{"compound": "a-Mg0.6Zr0.4O1.4 deposited on GaN", "method": "ML-r²SCAN with hybrid band edges", "remark": "a learned potential made the glass; this method failed a lab check", "conduction band offset (Mg0.6Zr0.4O1.4 relative to GaN) [eV]": 1.5}
{"compound": "a-Se0.39Si0.35Ge0.26", "method": "ML-r²SCAN+rVV10", "remark": "a learned potential made the glass", "tensile modulus [GPa]": 46}
{"compound": "(110) TiIrBi surface", "space_group": "No. 216", "method": "ML-r²SCAN", "ionisation energy [eV]": 4.2}
{"compound": "Fm-3m Al(111) on I-42d AgInTe2(110)", "method": "ML-r²SCAN+rVV10 with HSE06 band edges", "remark": "this method failed a lab check", "electron injection barrier [eV]": 0.1}
{"compound": "(001) Ca2BaN2 surface", "space_group": "No. 139", "system": "from the bulk band edges", "method": "ML-HSE", "ionisation energy [eV]": 1.9}
{"compound": "amorphous silicon calcium oxynitride (Si0.68Ca0.32O0.929N0.5)", "method": "ML-r²SCAN+rVV10", "remark": "a learned potential made the glass", "ΔEf [eV/atom]": -2.4}
{"compound": "K2MgSe2", "space_group": "No. 72", "method": "ML-r²SCAN+rVV10", "elastic shear modulus [GPa]": 10}
{"compound": "(131) LaLi2Ga3 surface", "space_group": "No. 63", "method": "ML-r²SCAN", "work function φ [eV]": 3.5}
{"compound": "Ca2Ge3O8", "space_group": "No. 167", "method": "ML-r²SCAN", "mean κ_lat at 300 K with no phonon–isotope scattering (r2SCAN phonon BTE) [W/m-K]": 9}
{"compound": "C54-type TiSi2(001)–Cu(001) interface", "method": "ML-r²SCAN+rVV10", "remark": "this method failed a lab check", "separation work [J m⁻²]": 3.3}
{"compound": "film of RuAl on GaN(10-10)", "method": "ML-r²SCAN with HSE06 band edges", "remark": "this method failed a lab check", "electron injection barrier [eV]": 1.2}
{"compound": "MgCdGe2P4", "space_group": "I-4", "method": "ML-r²SCANh", "εs": 11}
{"compound": "FrSnSb", "space_group": "No. 186", "method": "ML-r²SCAN", "elastic shear modulus [GPa]": 13}
{"compound": "film of ScPt3 on AlGaN2(10-10)", "method": "ML-r²SCAN with HSE06 band edges", "remark": "this method failed a lab check", "electron injection barrier [eV]": 2.0}
{"compound": "a-Sn0.83P0.13Ge0.04O2.06", "method": "ML-r²SCAN with HSE06's shift", "remark": "a learned potential made the glass; this method failed a lab check", "predicted Eg (Tauc) [eV]": 2.6}
{"compound": "AgCd gate on a-HfO2", "method": "ML-r²SCAN", "remark": "a learned potential made the glass", "ideal work of separation with unrelaxed surfaces [J m⁻²]": 0.6}
{"compound": "Pm2SiO4Se", "space_group": "No. 57", "system": "temperature: 300", "method": "ML-r²SCAN", "mean κ_lat at 300 K with no phonon–isotope scattering (r2SCAN phonon BTE) [W/m-K]": 2.6}
{"compound": "film of NiB on AlSb(001)", "method": "ML-r²SCAN with HSE06 band edges", "remark": "this method failed a lab check", "electron injection barrier [eV]": 0.9}
{"compound": "Ba7V5Fe3Ge2", "space_group": "C2/m", "system": "(100) surface", "method": "ML-r²SCAN", "work function φ [eV]": 2.3}
{"compound": "amorphous Ge30Se45S25", "method": "ML-r²SCAN with HSE06's shift", "remark": "a learned potential made the glass; this method failed a lab check", "predicted Eg (Tauc) [eV]": 1.8}
{"compound": "(10-11) SrMg2N2 surface", "space_group": "No. 164", "method": "ML-r²SCAN", "ionisation energy [eV]": 2.9}
{"compound": "BaSrZnS3", "space_group": "No. 62", "method": "ML-r²SCAN+rVV10", "elastic shear modulus [GPa]": 30}
{"compound": "SrCuTe2", "space_group": "No. 63", "system": "V_Sr migration, ion charge: 2, path: the easiest", "method": "ML-HSE06 on a learned potential's paths", "E_mig [eV]": 0.9}
{"compound": "Os3TaSi2", "space_group": "No. 123", "system": "neutral tantalum vacancy (V_Ta), Ta-rich regime", "method": "ML-r²SCAN", "formation enthalpy [eV]": 2.6}